Properties predicted by machine learning for real and hypothetical materials (not simulated directly):

ML-r²SCAN+rVV10 predicts that the tetragonal TiAlN2 (001) [rock salt (100)]/CsCl-type NdCd (111) interface has a shortest nearest-neighbour distance across the interface of 2.54 Å.
ML-r²SCAN gives rhombohedral Zr2SnC (R-3m, #166) a crystal density of 7.14 g/cm³.